# Predictions of a model fitted to DFT for real and hypothetical materials (not first-principles results)

When Zr3Sn2C2 (R-3m, rhombohedral) is calculated with ML-DFT-PBEsol, the shear modulus μ is 77 GPa. We ran ML-r²SCAN+rVV10 on Ge4AsTe5 (Immm) and found that its shear modulus μ is 27.0 GPa.